Q: What does ML-r²SCAN with HSE06 band edges give for Pd on Sc's site in YSc3Se6 in P21/m (in the growth that favours it most) (remark: further charges may be stable)?
A: The defect formation energy at mid-gap is 0.77 eV.

Task: estimate the ML-r²SCAN result for the (010) surface of P4C in Cc.
Answer: ionization potential (IP) 5.25 eV

Q: What does ML-r²SCAN+rVV10 give for InSb(100) with a NaMgF₃(010) overlayer (remark: this method failed a lab check)?
A: The work of separation per unit area is 0.42 J m-2.

Q: What does ML-r²SCAN+U give for Mn3(SO3)3·H2O in P-1?
A: The formation energy per atom is -1.60 eV/atom.

Q: What does ML-r²SCAN give for a SrNi₃Sn₂(101̄0) slab in P6₃/mmc?
A: The E_vac − EF is 3.70 eV.

Q: What does ML-r²SCAN+rVV10 give for a Mg₃BeTe₄(102) slab in I4̄2m?
A: The ionization potential (IP) is 5.93 eV.

Task: estimate the ML-HSE result for CsNdW2O8 in C2/c.
Answer: electronic part of the relative permittivity (εel) 3.82

Task: estimate the ML-r²SCAN result for La2Ga3Si in Pmm2.
Answer: formation energy per atom -0.83 eV/atom

Q: What does ML-r²SCAN give for Cu₄Sn in P6̄m2?
A: The formation energy per atom is 0.08 eV/atom.

Q: What does ML-r²SCAN give for Mn₈Fe₂C in Pmmm?
A: The estimated band gap Eg is 0.00 eV.

Q: What does ML-r²SCAN give for a-Al₂O₃ with a Rh₃Hf metal gate (remark: a learned potential made the glass)?
A: The W_sep (unrelaxed) is 1.96 J m-2.

Q: What does ML-r²SCAN+rVV10 give for Al2SiO5 in P-1?
A: The average lattice thermal conductivity κL at room temperature without isotope scattering (Boltzmann transport equation, r2SCAN) is 26.0 W m-1 K-1.

Q: What does ML-HSE06 + SOC give for GaAs₁₋ₓSbₓ (x = 0.3125)/GaP₁₋ₓSbₓ (x = 0.5) on GaAs(001) (remark: this method failed a lab check)?
A: The conduction band offset (GaP₀.₅Sb₀.₅ relative to GaAs₀.₆₈₇₅Sb₀.₃₁₂₅) is 0.26 eV.

Q: What does ML-r²SCAN give for amorphous AsNH (atomic ratio As:N:H = 69:24:7, 2.608 g/cc) (remark: a learned potential made the glass)?
A: The total dielectric constant (electronic + ionic) is 16.2.

Task: estimate the ML-HSE06 + SOC result for Si₁₋ₓGeₓ (x = 0.78125)/Si₁₋ₓGeₓ (x = 0.96875) on Si₀.₂₅Ge₀.₇₅(001) (remark: this method failed a lab check).
Answer: valence band offset (Si₀.₂₁₈₇₅Ge₀.₇₈₁₂₅ relative to Si₀.₀₃₁₂₅Ge₀.₉₆₈₇₅) -0.19 eV

Task: estimate the ML-HSE06 + SOC result for GaAs₁₋ₓSbₓ (x = 0.625)/HgₓCd₁₋ₓS (x = 0.5) on InP(001) (remark: this method failed a lab check).
Answer: valence band offset (GaAs₀.₃₇₅Sb₀.₆₂₅ relative to Hg₀.₅Cd₀.₅S) 1.35 eV